Surrogate-model predictions

At the estimated r2SCAN+rVV10 level, the tetragonal Ta2Ni(110)/cubic ScAl3(111) interface shows a work of separation of 4.5 J/m².
At the estimated r2SCAN+rVV10 level, Pm-3m HfIr3(110) on Fd-3m MgAl2O4(100) (remark: this method failed a lab check: work of separation) shows a work of separation of 2.7 J/m².
According to estimated r2SCAN+rVV10, the C15 PrPt2(110)/face-centered cubic Pd(110) interface has a work of separation of 4 J/m².
According to estimated r2SCAN+rVV10, the rhombohedral NiS(02-21)/hexagonal Hf5Ge3(10-10) interface has a work of separation of 3.6 J/m².
According to estimated r2SCAN+rVV10, the tetragonal PrOCl(001)/cubic Ge(111) interface has a work of separation of 0.3 J/m².
According to estimated r2SCAN+rVV10, Pnma Sr2Sn(001) on Fm-3m NaCl(100) has a work of separation of 0.3 J/m².
According to estimated r2SCAN+rVV10, P-6m2 LiPd(0001) on Pm-3m SmRh(110) has a work of separation of 2.9 J/m².
According to estimated r2SCAN+rVV10, the hexagonal Cd(0001)/SiO2(001) (P41212) interface (remark: this method failed a lab check: work of separation) has a work of separation of 0.8 J/m².
At the estimated r2SCAN+rVV10 level, the Al(111)–Sr-terminated orthorhombic perovskite-structured SrZrO3(101) interface (remark: this method failed a lab check: a work of adhesion's change between two substrates) shows a work of separation of 1.2 J/m².
At the estimated r2SCAN+rVV10 level, the monoclinic InTaO4(010)/cubic BAs(110) interface shows a work of separation of 1.6 J/m².
According to estimated r2SCAN+rVV10, the cubic Pd3Sn(110)/monoclinic YTaO4(001) interface (remark: this method failed a lab check: work of separation) has a work of separation of 1.2 J/m².
At the estimated r2SCAN+rVV10 level, Pm-3m RuAl(111) on Pm-3m YbHg(110) shows a work of separation of 3.1 J/m².